Estimates from a network trained on simulations for possibly hypothetical materials (not calculations):

[ML-DFT-HSE06] Cd1 Se4 Ti2 (C2/m): predicted band gap with spin-orbit coupling = 0.51 eV
[ML-DFT-r2SCAN] F5 K1 Se1 (Pbcm): predicted band gap with spin-orbit coupling = 5.91 eV